Estimated by a model fitted to DFT

Compound & Symmetry & System & Theory & Remark & Result \\
\hline
zinc-blende silicon carbide & - & hydrogen-phosphorus pair (H$_\text{i}$–P$_\text{C}$) & ML-HSE06 hybrid DFT & - & binding energy of the complex (isolated defects minus complex) for neutral defects 1.81 eV \\
monoclinic HfO2 & P21/c & N on O's site next to Sc on Hf's site & ML-HSE06 hybrid DFT & shallow levels aren't counted & transition level (5+/4+) above E$_{v}$ 0.36 eV \\